These calculated values have been blurred a little, so none is exact

[approximate DFT (r2SCAN)] InGaAs2 (P-4m2), Fe migration by the interstitial mechanism, ordered zinc-blende, charge +2, unpaired electrons: 4 (remark: The search reached its limit of time before it had tried every likely hop, so a lower path is likelier than usual): migration barrier (within the (0 0 1) plane) = 0.3 eV
[approximate DFT (r2SCAN)] germanium, Snᵢ migration, neutral (remark: The lowest form's or the saddle's largest moves, in the smaller cell and then in HSE06, add up to over 0.8 Å, so HSE06's value is less sure): migration barrier (in all three dimensions) = 0.85 eV
[approximate DFT (r2SCAN)] rhombohedral LAO, Sᵢ migration, -2 charge state: migration barrier (in all three dimensions) = 2.23 eV
[approximate hybrid DFT (HSE06)] bixbyite scandia, O-vacancy-assisted migration of O-site F, +3 charge state (remark: The guest and the vacancy have formal charges of one sign, so they may repel, and be kept together only by the definition): migration barrier (in all three dimensions) = 1.2 eV
[approximate hybrid DFT (HSE06)] bixbyite yttria, Y-vacancy-assisted migration of Y-site Fe, -3 charge state, unpaired electrons: 5: migration barrier (in all three dimensions) = 2.4 eV
[approximate DFT (r2SCAN)] corundum aluminum oxide, Inᵢ migration, +1 charge state: migration barrier (along [0 0 1]) = 1.4 eV
[approximate DFT (r2SCAN)] rutile stannic oxide, O-vacancy-assisted migration of O-site F, +3 charge state (remark: The guest and the vacancy have formal charges of one sign, so they may repel, and be kept together only by the definition): migration barrier (in all three dimensions) = 1.96 eV
[approximate hybrid DFT (HSE06)] silicon, Ruᵢ migration, neutral, unpaired electrons: 2 (remark: By the program's test, r2SCAN's top is a crossing of two electronic states, and not a smooth saddle): migration barrier (in all three dimensions) = 1.05 eV
[approximate DFT (r2SCAN)] Ir (Fm-3m), H migration by the interstitial mechanism, fcc: migration barrier (in all three dimensions) = 0.24 eV
[approximate DFT (r2SCAN)] SiGe (F-43m), vanadium migration by the interstitial mechanism, ordered zinc-blende, charge +2, unpaired electrons: 3: migration barrier (in all three dimensions) = 1.97 eV
[approximate DFT (r2SCAN)] BN (P63/mmc), Ni migration by the interstitial mechanism, hexagonal, charge 0: migration barrier (within the (0 0 1) plane) = 0.2 eV
[approximate DFT (r2SCAN)] InGaZnO4 (P2/m), La migration by the interstitial mechanism, ordered crystalline, charge +3 (remark: In r2SCAN another form that isn't compact lies up to 0.5 eV below the one that the barrier counts from): migration barrier (along [0 1 0]) = 2.19 eV
[approximate hybrid DFT (HSE06)] ZrSiO4 (I41/amd), Ru migration by the interstitial mechanism, zircon-type, charge +2 (remark: At the highest saddle the closed shell isn't the lowest electronic state; If the spin changes on the way, to 2 unpaired electrons, the barrier in r2SCAN could be as low as 1.82 eV; If the spin changes on the way, to 2 unpaired electrons, the barrier in HSE06 could be as low as 1.93 eV): migration barrier (along [0 0 1]) = 2.33 eV
[approximate hybrid DFT (HSE06)] bulk 2H-tungsten diselenide, Snᵢ migration, +2 charge state (remark: r2SCAN's barrier changed by -0.26 eV from the smaller supercell to the larger, so it may not be converged in the cell's size): migration barrier (within the (0 0 1) plane) = 1.34 eV
[approximate DFT (r2SCAN)] molybdenum, Nᵢ migration: migration barrier (in all three dimensions) = 0.4 eV
[approximate DFT (r2SCAN)] rutile titania, Auᵢ migration, +3 charge state (remark: The test that the top is a first-order saddle didn't settle): migration barrier (along [0 0 1]) = 1.27 eV
[approximate hybrid DFT (HSE06)] 4H-silicon carbide, Zrᵢ migration, neutral, unpaired electrons: 2 (remark: If the spin changes on the way, to 0 unpaired electrons, the barrier in r2SCAN could be as low as 1.45 eV; If the spin changes on the way, to 0 unpaired electrons, the barrier in HSE06 could be as low as 1.50 eV): migration barrier (within the (0 0 1) plane) = 2.06 eV
[approximate DFT (r2SCAN)] bulk 2H-molybdenum disulphide, Znᵢ migration, +2 charge state: migration barrier (within the (0 0 1) plane) = 0.22 eV
[approximate DFT (r2SCAN)] ZrO2 (P21/c), As migration by the interstitial mechanism, monoclinic, charge +5: migration barrier (along [1 0 1]) = 2.83 eV
[approximate DFT (r2SCAN)] YOF (R-3m), P migration by the interstitial mechanism, rhombohedral, charge -1: migration barrier (in all three dimensions) = 1.08 eV
[approximate DFT (r2SCAN)] cuprite copper(I) oxide, Beᵢ migration, +2 charge state (remark: In r2SCAN a form with the displaced host atom further from the guest, or the host further rearranged, lies up to 0.1 eV below the lowest compact form; The lowest form's or the saddle's largest moves, in the smaller cell and then in HSE06, add up to over 0.8 Å, so HSE06's value is less sure): migration barrier (in all three dimensions) = 0.64 eV
[approximate DFT (r2SCAN)] HfSiO4 (I41/amd), P migration by the interstitial mechanism, zircon-type, charge -1: migration barrier (along [0 0 1]) = 0.4 eV
[approximate DFT (r2SCAN)] aluminum nitride, Gaᵢ migration, +1 charge state: migration barrier (within the (0 0 1) plane) = 0.31 eV
[approximate DFT (r2SCAN)] ruthenium metal, Ru-vacancy-assisted migration of Ru-site Pd: migration barrier (in all three dimensions) = 2.61 eV
[approximate DFT (r2SCAN)] β-gallium(III) oxide, Mnᵢ migration, +2 charge state, unpaired electrons: 5: migration barrier (along [0 1 0]) = 0.66 eV
[approximate DFT (r2SCAN)] polar orthorhombic hafnia, Naᵢ migration, +1 charge state (remark: 2 of the search's elastic bands or relaxations gave no result, which could hide a lower path): migration barrier (along [0 0 1]) = 2.16 eV
[approximate DFT (r2SCAN)] SiO2 (P3221), Ge migration by the interstitial mechanism, α-quartz, charge +2: migration barrier (along [0 0 1]) = 0.26 eV
[approximate DFT (r2SCAN)] fluorite-type calcium fluoride, Ca-vacancy-assisted migration of Ca-site Ga, -1 charge state: migration barrier (in all three dimensions) = 1.57 eV
[approximate DFT (r2SCAN)] ZnO (P63mc), Pt migration by the interstitial mechanism, wurtzite, charge +1, unpaired electrons: 1: migration barrier (within the (0 0 1) plane) = 0.51 eV
[approximate DFT (r2SCAN)] gallium(III) phosphide, Ga-vacancy-assisted migration of Ga-site Y, -3 charge state: migration barrier (in all three dimensions) = 2.4 eV
[approximate DFT (r2SCAN)] magnesia, Cᵢ migration, +4 charge state: migration barrier (in all three dimensions) = 2.54 eV
[approximate DFT (r2SCAN)] nickel, Ni-vacancy-assisted migration of Ni-site Zr: migration barrier (in all three dimensions) = 1.46 eV